Estimates from a network trained on simulations (not first-principles results).

[ML-r2SCAN+rVV10] CrS2Br2 (P-1), at 300 K: lattice thermal conductivity (c) = 0.9 W/(m K)
[ML-r2SCAN meta-GGA] In(TeO3)Cl (P21/c), at 300 K: lattice thermal conductivity (c) = 4 W/(m K)
[ML-r2SCAN+U] B2CoO4 (C2/c, no. 15), T/K = 300: lattice thermal conductivity (c) = 19 W/(m K)
[ML-r2SCAN meta-GGA] Lu2O5Se2Ti2 (I4/mmm, no. 139), T/K = 300: lattice thermal conductivity (c) = 1.6 W/(m K)
[ML-r2SCAN+rVV10] Ba2GeS4 (Pm, no. 6), T/K = 300: lattice thermal conductivity (c) = 0.6 W/(m K)
[ML-r2SCAN meta-GGA] H19C7IN2 (P21, no. 4), T/K = 300: lattice thermal conductivity (c) = 1.0 W/(m K)
[ML-r2SCAN+rVV10] Ac12Bi3S6SbTe18 (C2/m, no. 12), T/K = 300: lattice thermal conductivity (c) = 0.8 W/(m K)
[ML-r2SCAN meta-GGA] CdKO7Tb2V (P-1, no. 2), T/K = 300: lattice thermal conductivity (c) = 1.9 W/(m K)
[ML-r2SCAN meta-GGA] Na3O7Si2Y (P63/mcm, no. 193), T/K = 300: lattice thermal conductivity (c) = 1.7 W/(m K)
[ML-r2SCAN meta-GGA] GeMg15P32Sn16 (I-4, no. 82), T/K = 300: lattice thermal conductivity (c) = 10 W/(m K)
[ML-r2SCAN+rVV10] F2NbS2 (C2/m, no. 12), T/K = 300: lattice thermal conductivity (c) = 4 W/(m K)
[ML-r2SCAN+rVV10] Br9Cs3La2 (R-3c, no. 167), T/K = 300: lattice thermal conductivity (c) = 0.31 W/(m K)
[ML-r2SCAN+U] F8MnOSc2 (Pmc21, no. 26), T/K = 300: lattice thermal conductivity (c) = 3.3 W/(m K)
[ML-r2SCAN meta-GGA] CuF6Zn2 (P21/c, no. 14), T/K = 300: lattice thermal conductivity (c) = 2.7 W/(m K)
[ML-r2SCAN meta-GGA] Ge24N31H (Pcca), at 300 K: lattice thermal conductivity (c) = 30 W/(m K)
[ML-r2SCAN meta-GGA] Cu2F2O3S3Ta2 (P1, no. 1), T/K = 300: lattice thermal conductivity (c) = 2.0 W/(m K)
[ML-r2SCAN+U] BiIrO6V (P-3, no. 147), T/K = 300: lattice thermal conductivity (c) = 2.0 W/(m K)
[ML-r2SCAN meta-GGA] Ga2KNbO9Te (P41, no. 76), T/K = 300: lattice thermal conductivity (c) = 2.0 W/(m K)
[ML-r2SCAN meta-GGA] F9Ga2In (P321, no. 150), T/K = 300: lattice thermal conductivity (c) = 5 W/(m K)
[ML-r2SCAN meta-GGA] CaSi7N10 (Pc), at 300 K: lattice thermal conductivity (c) = 5 W/(m K)
[ML-r2SCAN meta-GGA] NaLa2TaO6 (P21/c), at 300 K: lattice thermal conductivity (c) = 2.1 W/(m K)
[ML-r2SCAN+U] BiCrMo2O6 (R3, no. 146), T/K = 300: lattice thermal conductivity (c) = 8 W/(m K)
[ML-r2SCAN meta-GGA] Pb16Ti15RuO48 (I4mm), at 300 K: lattice thermal conductivity (c) = 1.7 W/(m K)
[ML-r2SCAN+U] PbNiF6 (R-3), at 300 K: lattice thermal conductivity (c) = 8 W/(m K)
[ML-r2SCAN meta-GGA] Ba3Te2O9 (P63/mmc), at 300 K: lattice thermal conductivity (c) = 1.9 W/(m K)
[ML-r2SCAN+rVV10] MgBeTe2 (Pmn21), at 300 K: lattice thermal conductivity (c) = 14 W/(m K)
[ML-r2SCAN+U] ClFeO (P42/m, no. 84), T/K = 300: lattice thermal conductivity (c) = 5 W/(m K)
[ML-r2SCAN meta-GGA] Mg2N4SiSn (I-42m, no. 121), T/K = 300: lattice thermal conductivity (c) = 47 W/(m K)
[ML-r2SCAN+rVV10] AsBaCaSbZn (Cmc21, no. 36), T/K = 300: lattice thermal conductivity (c) = 1.6 W/(m K)
[ML-r2SCAN+U] VSb2O7 (R3), at 300 K: lattice thermal conductivity (c) = 10 W/(m K)
[ML-r2SCAN meta-GGA] In4Bi3SbTe4S3 (P-1), at 300 K: lattice thermal conductivity (c) = 0.6 W/(m K)
[ML-r2SCAN meta-GGA] RaTaSbO6 (P-31c), at 300 K: lattice thermal conductivity (c) = 2.3 W/(m K)